Estimates, from a fitted model

For each compound: ML-estimated static dielectric constant; ML-estimated Debye temperature [K]; ML-estimated total thermal conductivity [W/m·K]
NiPbCl6 9.1 180 0.9
Eu0.8Fe0.2PH5CO7 6.2 370 1.8
Ca2CoGe2O7 [#113] 12.4 360 2.2
BaTiGe3S9 13.5 260 0.77
Ce0.8Eu0.2O1.67 22.4 390 4.0
C2CaGe2O7 6.6 360 2.7
Ta4Ag2S11 29.8 220 2.2
Hf3La3N7 43.9 390 3.8
Sr3GeTi2O9 82 540 4.3
Sr5GdNbWO12 21.1 390 1.4
La4TeClO8 [#14] 15.9 340 1.5
NiTlCoF5 7.9 280 1.5
Mg0.91Fe0.09O 10.9 860 9
LiCs2FeO3 [Pnma] 11.7 250 1.2
Fe3BPb2O8 24.6 320 2.6
Rb4Li3In3Te2Se14 10.8 170 0.50